These calculated values have been blurred a little, so none is exact

1. Ru [P63/mmc], B migration by the interstitial mechanism, hcp: approximate DFT-r2SCAN E_mig along [0 0 1] 1.65 eV